Compound, Theory, Remark, Young's modulus [GPa]
amorphous C58B42 at 2.372 g/cm³, ML-r2SCAN+rVV10, a learned potential made the glass, 302
amorphous Cu60B18Co8Ge14, ML-DFT (r2SCAN), a learned potential made the glass; the modulus is about 15% above a fully relaxed glass's, 98
amorphous Pt61W39 oxide, ML-r2SCAN+rVV10, a learned potential made the glass, 52.4
amorphous Nb71K15Si14 oxide, ML-r2SCAN+rVV10, a learned potential made the glass, 54
amorphous Zr-Si-B-O (cation ratio Zr:Si:B = 70:19:11), ML-r2SCAN+rVV10, a learned potential made the glass, 114
"amorphous Si0.223B0.713N0.064:H (6 at.% H, ρ = 2.060 g/cm³)", ML-r2SCAN+rVV10, a learned potential made the glass, 160
"amorphous Ge-Te-Se-S (24 at.% Te, 19 at.% Se and 19 at.% S, balance Ge)", ML-r2SCAN+rVV10, a learned potential made the glass, 22.3
"amorphous Si:H (28 at.% H, ρ = 2.129 g/cm³)", ML-r2SCAN+rVV10, a learned potential made the glass, 84
amorphous Ga-Li-O (cation ratio Ga:Li = 68:32), ML-r2SCAN+rVV10, a learned potential made the glass, 98
amorphous Si21.7Sc20O28N30.3, ML-r2SCAN+rVV10, a learned potential made the glass, 148
amorphous Al-B-Si-O (cation ratio Al:B:Si = 52:44:4), ML-r2SCAN+rVV10, a learned potential made the glass, 91
amorphous (Sn0.66Si0.34)O2, ML-r2SCAN+rVV10, a learned potential made the glass, 92
amorphous Zn-Sn-Ga-O (cation ratio Zn:Sn:Ga = 47:42:11), ML-r2SCAN+rVV10, a learned potential made the glass, 115
amorphous Pt52Cr29B12Si7, ML-DFT (r2SCAN), a learned potential made the glass; the modulus is about 15% above a fully relaxed glass's, 119
amorphous Ga-In-Mg-O (cation ratio Ga:In:Mg = 49:33:18), ML-r2SCAN+rVV10, a learned potential made the glass, 114
amorphous Mo81P10B9, ML-DFT (r2SCAN), a learned potential made the glass; the modulus is about 15% above a fully relaxed glass's, 194
amorphous Ti42Zr31Al27 oxide, ML-r2SCAN+rVV10, a learned potential made the glass, 137
amorphous Zn50Ag50 oxide, ML-r2SCAN+rVV10, a learned potential made the glass, 69
amorphous Al22Si10.8Zr5.8O51.5N9.8, ML-r2SCAN+rVV10, a learned potential made the glass, 139
amorphous B39Si31K30 oxide, ML-r2SCAN+rVV10, a learned potential made the glass, 29.8
"amorphous Se-S-As (24 at.% S and 23 at.% As, balance Se)", ML-r2SCAN+rVV10, a learned potential made the glass, 12.5
amorphous Al21.8Si16.4O54.4N7.4, ML-r2SCAN+rVV10, a learned potential made the glass, 127
amorphous B-Si-In-O (cation ratio B:Si:In = 53:24:23), ML-r2SCAN+rVV10, a learned potential made the glass, 55
"Co-Ta glass (39 at.% Ta, balance Co, ρ = 2.788 g/cm³)", ML-r2SCAN+rVV10, a learned potential made the glass, 232